Estimated by a model fitted to DFT

[ML-r²SCAN+rVV10] Pt2Si(100) grown on NaCl(100) (remark: this method failed a lab check: work of separation): work of separation W_sep = 0.42 J/m^2
[ML-r²SCAN+rVV10] ZrB2(0001) grown on HfSe2(0001) (remark: this method failed a lab check: work of separation): work of separation W_sep = 1.89 J/m^2
[ML-r²SCAN+rVV10] SrTl(110) grown on cubic GeTe(100) (remark: this method failed a lab check: work of separation): work of separation W_sep = 1.12 J/m^2
[ML-r²SCAN+rVV10] TmTl(110) grown on Y2BiO2(001): work of separation W_sep = 1.99 J/m^2